# ML estimates for known or invented materials (not simulated directly)

When a (110)-oriented CdY3O surface (Pm-3m) is calculated with ML-r2SCAN+rVV10, the surface energy is 1.50 J/m2.
We ran ML-HSE on AlTa4O10 (Pmm2) and found that its ε_∞ is 6.26.
We ran ML-r²SCAN on SnHfZrC (P-3m1) and found that its modulus of rigidity is 93 GPa.
When an Ag vacancy (VAg) in AgSrTeF (P4/nmm) is calculated with ML-HSE (remark: further charges may be stable), the (0/-) charge transition level above the VBM is 0.03 eV.
When the interface of In0.25Al0.1875Ga0.5625As with AlAsP (P fraction 0.3125) on GaAs(110) is calculated with ML-HSE06 + SOC (remark: this method failed a lab check), the CBM of AlAs0.6875P0.3125 relative to In0.25Al0.1875Ga0.5625As is -0.01 eV.
When a substitutional Mg impurity at the Sc site (MgSc) in ScBiS3 (P2_1/m) (at the chemical potential limit most favorable to the defect) is calculated with ML-r2SCAN+rVV10 with HSE06 band edges (remark: further charges may be stable), the defect formation enthalpy with the Fermi energy at midgap is 0.11 eV.
We ran ML-r²SCAN on Ta2Ti2C3 (C2/m) and found that its predicted band gap is 0.00 eV.
We ran ML-DD-RSH-CAM on an Ag vacancy (VAg) in ordered AgIn0.5Ga0.5S2 (I-4) (remark: further charges may be stable) and found that its (0/-) charge transition level above the VBM is 0.13 eV.
We ran ML-r²SCAN on Fr2CeCl6 (Fm-3m) and found that its modulus of rigidity is 5.8 GPa.
We ran ML-r²SCAN on Li10N3Br (P-6m2) and found that its electron band mass is 0.39 m_0.
When a (110)-oriented AuLaBaO3 surface (Cmcm) (from the bulk band edges) is calculated with ML-HSE, the ionization potential is 4.28 eV.
We ran ML-r2SCAN+rVV10 on melt-quenched amorphous zinc silicon hafnium oxide (Si/(Zn+Si+Hf) = 0.38, Hf/(Zn+Si+Hf) = 0.11) (remark: a learned potential made the glass) and found that its E is 87 GPa.
We ran ML-r2SCAN+rVV10 on melt-quenched amorphous Zr–Te (52 at.% Zr and 48 at.% Te) (remark: a learned potential made the glass) and found that its formation energy per atom is -0.69 eV atom⁻¹.
We ran ML-r2SCAN+rVV10 with HSE06 band edges on ZrSe2 monolayer on an As(01-12) electrode (remark: this method failed a lab check) and found that its E_c − E_F at the interface is 0.23 eV.
We ran ML-r²SCAN on V2B3 on c-BN(110) and found that its interfacial energy σ is 4.36 J/m2.
When amorphous Nb84Y9Mg7 oxide is calculated with ML-r2SCAN+rVV10 (remark: a learned potential made the glass), the E is 73 GPa.